Task: estimate the ML-r2SCAN and r2SCAN+rVV10 result for Au2 Ba1 Ca2 Sb2 Sr1 (#216).
Answer: static dielectric constant 25.6

Task: estimate the ML-HSE06 result for Al4 Ca3 O22 Si3 Zn7 (#15).
Answer: static dielectric constant 10.4

Q: What does ML-r²SCAN give for Li3 O22 Ta3 Te3 Y2 (#163)?
A: The static dielectric constant is 17.1.

Task: estimate the ML-r²SCAN result for K2TiGe3O9 (P63/m).
Answer: static dielectric constant 12.4

Q: What does ML-r²SCAN give for Ag2 Ba5 O8 (#139)?
A: The static dielectric constant is 17.7.

Q: What does ML-r2SCANh give for Cd1 Cu2 Si1 Te4 (#31)?
A: The static dielectric constant is 10.9.

Task: estimate the ML-r²SCAN result for P3 Ta1 Zn2 (#36).
Answer: static dielectric constant 14.3

Q: What does ML-r2SCAN and r2SCAN+rVV10 give for Ge1 S3 (#11)?
A: The static dielectric constant is 10.6.